Estimates from a network trained on simulations for materials that may not exist.

Calculations on a S-on-As antisite (SAs) in As4Ga4MgS [R3m, rhombohedral] with ML-r2SCAN with HSE06 band edges (remark: further charges may be stable) yield a charge-state transition level (0/1+) referenced to the VBM of 1.54 eV.
With ML-DFT (r2SCAN), we obtain for a crystalline Nb3RuC4 gate on a-HfSiO4 (remark: a learned potential made the glass; this method failed a lab check) an eWF of 4.56 eV.
Calculations on Co16GaRu47 [Cm, monoclinic] with ML-DFT (r2SCAN) yield a formation enthalpy of 0.12 eV atom⁻¹.
With ML-HSE06 with spin–orbit coupling, we obtain for the In0.625Ga0.375Sb/Cd0.625Mg0.375Te heterojunction grown on InAs(110) (remark: this method failed a lab check) a conduction band step from In0.625Ga0.375Sb to Cd0.625Mg0.375Te of 0.45 eV.
Calculations on Al2MgSe4 [P-42m, tetragonal] (300 K) with ML-r2SCAN+rVV10 yield a κ_lat without phonon-isotope scattering of 12.5 W/mK.
Calculations on Cl on O's site in NbRuO4 [Pna21] (in the growth that favours it most) with ML-r2SCAN with HSE06 band edges (remark: further charges may be stable) yield a formation energy with the Fermi level at midgap of 2.34 eV.
Calculations on CH4LiO3P [P21/c] with ML-r2SCAN+rVV10 yield an estimated energy band gap of 6.55 eV.
Calculations on the Cd0.4375Mg0.5625S/In0.375Ga0.625As heterojunction grown on InP(001) with ML-HSE06 with spin–orbit coupling (remark: this method failed a lab check) yield a conduction band step from Cd0.4375Mg0.5625S to In0.375Ga0.625As of -0.61 eV.